{"formula": "Ca6Ta5In3As2O28", "sg": "P21/c", "case": "at 300 K", "xc": "ML-r2SCAN meta-GGA", "lattice thermal conductivity κl in the absence of isotopic disorder [W/m-K]": 2.79}
{"formula": "RbSnS₄", "sg": "P-31m", "xc": "ML-r2SCAN meta-GGA", "isotropic average of the lattice thermal conductivity tensor at 300 K without isotopic disorder (phonon Boltzmann equation, r2SCAN meta-GGA) [W/m-K]": 1.47}
{"formula": "CaInNbO₅", "sg": "C2/c", "case": "temperature: 300", "xc": "ML-r2SCAN meta-GGA", "isotropic average of the lattice thermal conductivity tensor at 300 K without isotopic disorder (phonon Boltzmann equation, r2SCAN meta-GGA) [W/m-K]": 1.91}
{"formula": "barium carbide", "sg": "P2₁/m", "case": "at 300 K", "xc": "ML-r2SCAN meta-GGA", "lattice thermal conductivity κl in the absence of isotopic disorder [W/m-K]": 4.7}
{"formula": "Lu9Ga12Bi3S32", "sg": "Ia-3", "xc": "ML-r2SCAN+rVV10", "isotropic average of the lattice thermal conductivity tensor at 300 K without isotopic disorder (phonon Boltzmann equation, r2SCAN meta-GGA) [W/m-K]": 1.10}
{"formula": "Y₂Zn₂S₅", "sg": "C2/c", "case": "temperature: 300", "xc": "ML-r2SCAN meta-GGA", "isotropic average of the lattice thermal conductivity tensor at 300 K without isotopic disorder (phonon Boltzmann equation, r2SCAN meta-GGA) [W/m-K]": 2.93}
{"formula": "Ag₂As₄S₁₁", "sg": "R-3c", "xc": "ML-r2SCAN meta-GGA", "isotropic average of the lattice thermal conductivity tensor at 300 K without isotopic disorder (phonon Boltzmann equation, r2SCAN meta-GGA) [W/m-K]": 0.44}
{"formula": "Ca₇Cd₃Se₂S₈", "sg": "P3m1", "case": "temperature: 300", "xc": "ML-r2SCAN meta-GGA", "isotropic average of the lattice thermal conductivity tensor at 300 K without isotopic disorder (phonon Boltzmann equation, r2SCAN meta-GGA) [W/m-K]": 4.2}
{"formula": "C8H12N6O4", "sg": "P21/c", "case": "at 300 K", "xc": "ML-r2SCAN meta-GGA", "lattice thermal conductivity κl in the absence of isotopic disorder [W/m-K]": 1.90}
{"formula": "SnMo₄Tc₂Se₈", "sg": "P2₁", "xc": "ML-r2SCAN+rVV10", "isotropic average of the lattice thermal conductivity tensor at 300 K without isotopic disorder (phonon Boltzmann equation, r2SCAN meta-GGA) [W/m-K]": 1.72}
{"formula": "NaNiPaSe3", "sg": "Cmcm", "case": "at 300 K", "xc": "ML-r2SCAN+rVV10", "lattice thermal conductivity κl in the absence of isotopic disorder [W/m-K]": 1.51}
{"formula": "ordered Sr₀.₂₅Ba₀.₇₅S", "sg": "Cmmm", "case": "at 300 K", "xc": "ML-r2SCAN meta-GGA", "lattice thermal conductivity κl in the absence of isotopic disorder [W/m-K]": 4.8}
{"formula": "BiBAs₂O₆", "sg": "C2/c", "case": "at 300 K", "xc": "ML-r2SCAN+U+rVV10", "lattice thermal conductivity κl in the absence of isotopic disorder [W/m-K]": 1.70}
{"formula": "strontium pyrovanadate", "sg": "P-1", "xc": "ML-r2SCAN+rVV10", "isotropic average of the lattice thermal conductivity tensor at 300 K without isotopic disorder (phonon Boltzmann equation, r2SCAN meta-GGA) [W/m-K]": 1.66}
{"formula": "Fr₂CoP₂", "sg": "Cmcm", "case": "at 300 K", "xc": "ML-r2SCAN meta-GGA", "lattice thermal conductivity κl in the absence of isotopic disorder [W/m-K]": 1.11}
{"formula": "Li4AsH", "sg": "I41/a", "case": "at 300 K", "xc": "ML-r2SCAN meta-GGA", "lattice thermal conductivity κl in the absence of isotopic disorder [W/m-K]": 2.47}
{"formula": "MnP₂F₈", "sg": "I-42m", "case": "at 300 K", "xc": "ML-r2SCAN+U", "lattice thermal conductivity κl in the absence of isotopic disorder [W/m-K]": 0.93}
{"formula": "Cd₃BeTe₄", "sg": "P-43m", "xc": "ML-r2SCAN meta-GGA", "isotropic average of the lattice thermal conductivity tensor at 300 K without isotopic disorder (phonon Boltzmann equation, r2SCAN meta-GGA) [W/m-K]": 4.8}
{"formula": "AuCuAl2S4", "sg": "I-4", "case": "temperature: 300", "xc": "ML-r2SCAN+rVV10", "isotropic average of the lattice thermal conductivity tensor at 300 K without isotopic disorder (phonon Boltzmann equation, r2SCAN meta-GGA) [W/m-K]": 0.95}
{"formula": "Y₂S₆O₂₁", "sg": "P-1", "case": "at 300 K", "xc": "ML-r2SCAN meta-GGA", "lattice thermal conductivity κl in the absence of isotopic disorder [W/m-K]": 0.80}
{"formula": "Be₂As₂O₇", "sg": "Cmmm", "case": "at 300 K", "xc": "ML-r2SCAN meta-GGA", "lattice thermal conductivity κl in the absence of isotopic disorder [W/m-K]": 28.4}
{"formula": "CsErHgPb₃Se₂S₄", "sg": "Cmcm", "xc": "ML-r2SCAN meta-GGA", "isotropic average of the lattice thermal conductivity tensor at 300 K without isotopic disorder (phonon Boltzmann equation, r2SCAN meta-GGA) [W/m-K]": 0.71}
{"formula": "BaAcGaTiO₆", "sg": "F-43m", "case": "at 300 K", "xc": "ML-r2SCAN meta-GGA", "lattice thermal conductivity κl in the absence of isotopic disorder [W/m-K]": 5.1}
{"formula": "sodium disulfide", "sg": "P6₃/mmc", "case": "at 300 K", "xc": "ML-r2SCAN+rVV10", "lattice thermal conductivity κl in the absence of isotopic disorder [W/m-K]": 2.08}